{"formula": "Mn2Ga7AgSe13", "sg": "P-3m1", "case": "neutral Se vacancy, Se-rich", "xc": "ML-r2SCAN", "formation energy [eV]": 1.73}
{"formula": "triclinic Ti₃MnO₈", "sg": "P1", "case": "neutral point defect V_{Mn}, Mn-rich", "xc": "ML-r2SCAN", "formation energy [eV]": 9.91}
{"formula": "orthorhombic La₄RbS₆", "sg": "Cmcm", "case": "neutral point defect V_{S}, S-rich", "xc": "ML-r2SCAN+rVV10", "formation energy [eV]": 4.80}
{"formula": "orthorhombic AgMg₃As", "sg": "Imma", "case": "neutral point defect V_{As}, As-rich", "xc": "ML-r2SCAN", "formation energy [eV]": 2.73}
{"formula": "triclinic Cu₂MnMgO₅", "sg": "P1̄", "case": "neutral point defect V_{O}, O-rich", "xc": "ML-r2SCAN+U", "formation energy [eV]": 2.57}
{"formula": "hexagonal Fe₂Zr", "sg": "P6₃/mmc", "case": "neutral point defect V_{Zr}, Zr-rich", "xc": "ML-r2SCAN", "formation energy [eV]": 3.55}
{"formula": "GaCu4In", "sg": "F-43m", "case": "neutral Cu vacancy, Cu-rich", "xc": "ML-r2SCAN", "formation energy [eV]": 0.61}
{"formula": "tetragonal Al₂MgAgS₄", "sg": "I4̄", "case": "neutral point defect V_{Mg}, Mg-rich", "xc": "ML-r2SCAN+rVV10", "formation energy [eV]": 1.88}
{"formula": "tetragonal SbVO₄", "sg": "I4₁/a", "case": "neutral point defect v_{Sb}, Sb-rich", "xc": "ML-r2SCAN", "formation energy [eV]": 4.05}
{"formula": "tetragonal RuTi₄C₅", "sg": "I4/m", "case": "neutral point defect V_{C}, C-rich", "xc": "ML-r2SCAN", "formation energy [eV]": 0.00}
{"formula": "hexagonal Ni₆GaGe₆", "sg": "P6/mmm", "case": "neutral point defect V_{Ga}, Ga-rich", "xc": "ML-r2SCAN", "formation energy [eV]": 0.23}
{"formula": "Sn3TeO8", "sg": "P21/c", "case": "neutral Sn vacancy, Sn-rich", "xc": "ML-r2SCAN", "formation energy [eV]": 7.36}
{"formula": "rhombohedral In₂AsSe", "sg": "R3̄m", "case": "neutral point defect V_{Se}, Se-rich", "xc": "ML-r2SCAN", "formation energy [eV]": 2.02}
{"formula": "trigonal MnGeRuO₆", "sg": "P312", "case": "neutral point defect V_{O}, O-rich", "xc": "ML-r2SCAN", "formation energy [eV]": 3.17}
{"formula": "rhombohedral CrScSr₃O₆", "sg": "R3̄c", "case": "neutral point defect V_{Sc}, Sc-rich", "xc": "ML-r2SCAN+U", "formation energy [eV]": 9.86}
{"formula": "cubic PdGeSe", "sg": "P2₁3", "case": "neutral point defect V_{Se}, Se-rich", "xc": "ML-r2SCAN+rVV10", "formation energy [eV]": 2.69}
{"formula": "BaCa2Ag", "sg": "P4/mmm", "case": "neutral Ag vacancy, Ag-rich", "xc": "ML-r2SCAN", "formation energy [eV]": 0.78}
{"formula": "Y2IrGa6", "sg": "C2/m", "case": "neutral Y vacancy, Y-rich", "xc": "ML-r2SCAN", "formation energy [eV]": 3.27}
{"formula": "orthorhombic Dy₂CaO₄", "sg": "Pnma", "case": "neutral point defect V_{O}, O-rich", "xc": "ML-r2SCAN", "formation energy [eV]": 6.98}
{"formula": "rhombohedral HfHgCl₆", "sg": "R3̄", "case": "neutral point defect V_{Cl}, Cl-rich", "xc": "ML-r2SCAN+rVV10", "formation energy [eV]": 2.47}
{"formula": "Mg2V2O7", "sg": "P-1", "case": "neutral O vacancy, O-rich", "xc": "ML-r2SCAN", "formation energy [eV]": 3.64}
{"formula": "monoclinic calcium pyrotantalate (Ca₂Ta₂O₇)", "sg": "P2₁", "case": "neutral point defect V_{O}, O-rich", "xc": "ML-r2SCAN", "formation energy [eV]": 6.52}
{"formula": "monoclinic SrBTaO₅", "sg": "C2/c", "case": "neutral point defect V_{O}, O-rich", "xc": "ML-r2SCAN", "formation energy [eV]": 6.27}
{"formula": "Ba3Al2Cu2Sn4P10", "sg": "P-1", "case": "neutral P vacancy, P-rich", "xc": "ML-r2SCAN+rVV10", "formation energy [eV]": 1.33}